Learned estimates of DFT results (not first-principles results).

Crystal, Functional, Unrelaxed work of adhesion [J/m2]
monolayer GaSe on Td-WTe2, ML-r²SCAN+rVV10, 0.2
TaS2/monolayer MoTe2 junction, ML-r²SCAN+rVV10, 0.4
Ir(100)/monolayer Bi2Se3 junction, ML-r²SCAN+rVV10, 3.3
Pt(100)/monolayer WSi2N4 junction, ML-r²SCAN+rVV10, 0.6
NiTe2/monolayer Bi2Te3 junction, ML-r²SCAN+rVV10, 0.3
PdTe2/monolayer MoSSe (S side down) junction, ML-r²SCAN+rVV10, 0.3
MoSi2(110)/monolayer arsenene junction, ML-r²SCAN+rVV10, 1.4
Au(111)/monolayer MoSSe (Se side down) junction, ML-r²SCAN+rVV10, 0.6